Estimates, from a fitted model

ML-estimated direct gap [electron volts]
Ge0.42Sn0.58Se 0.96
MoLaN$_{3}$ 1.91
Ge$_{0.07}$Sn$_{0.93}$S 1.30
Ba$_{4}$As$_{4}$P$_{3}$Au$_{3}$Se$_{22}$ 1.70
Hf0.5Ta0.5N0.4O1.6 3.03
Zr$_{3}$H$_{18}$Li$_{3}$Bi$_{2}$Co$_{9}$ 1.63
I2O7 3.20
PtMnO$_{2}$ (space group Pna2$_{1}$) 1.33
V$_{3}$Mg$_{3}$N$_{7}$ 1.54
Sc$_{2}$Ba$_{3}$O$_{6}$ 3.80
Cr$_{5}$KO$_{8}$ 2.85
As$_{6}$S$_{15}$Si$_{2}$Te$_{4}$ 2.06
Mo$_{0.8}$V$_{0.2}$Se$_{2}$ 0.77
ZnAl$_{0.3}$Ga$_{1.7}$O$_{4}$ (space group Fd$\bar{3}$m) 5.27
GeO0.1Te0.9 0.40
B$_{3}$P$_{3}$Rh 1.61